All values below are estimates from a machine-learned model of what the named method would give, not calculations or measurements. Some random noise has been added.

In the ML-predicted HSE06 description of the complex formed by a substitutional gallium impurity at the boron site and a substitutional lithium impurity at the boron site in zinc-blende boron monoarsenide, the association energy (neutral defects, positive = bound) is 0.50 eV.
If you need the work of separation after relaxation for the Rh(001)/BaWO4(001) boundary decorated with F at an areal density of 7.9 nm^-2 (remark: this method failed a lab check: a work of adhesion's change between two substrates), ML-predicted r2SCAN+rVV10 gives 1.3 J/m2.
For the chromium–oxygen complex (Cr_i–O_N) in c-BN, we find the ML-predicted HSE06 association energy (neutral defects, energy released on pairing) to be about 1.8 eV.
Going by ML-predicted r2SCAN+rVV10, the work of separation for Ag(001)/WO2(111) with 10.9 atoms of N per square nanometre between film and substrate (remark: this method has passed no lab check, and failed one on pairs that react) should be 1.1 J/m2.
Our ML-predicted r2SCAN+rVV10 estimate of the relaxed work of separation (impurity left on the energetically preferred surface) for the interface between NiAl(110) and B-terminated YB2(0001) containing 0.81 ML of Cl (remark: this method has passed no lab check, and failed one on pairs that react) is 1.6 J/m2.
Property: pairing energy for neutral defects (positive if bound); system: the (F_i–Na_In) defect complex in CuAu-type InGaAs2 (atomically ordered alloy); ML-predicted HSE06 value: 1.01 eV.
[ML-predicted HSE06] The capture energy (drop in energy on adding one neutral interstitial to the neutral cluster) for interstitial Mo added to a cluster of two Al substituted next to a vacancy in silicon is 2.47 eV.
In ML-predicted r²SCAN, the interfacial segregation energy (energy at the preferred interface site, taking the semiconductor interior as zero) associated with the ErSi/Ge(110) interface with a single Pt interstitial (remark: an idealized interface) is -2.59 eV.
When the W(110)-on-ZrC(001) interface carrying 1 ML of C (remark: this method has passed no lab check, and failed one on pairs that react) is treated with ML-predicted r2SCAN+rVV10, the film-substrate work of separation (including relaxation, with the impurity remaining on the surface where it is more stable) is 3.2 J/m2.
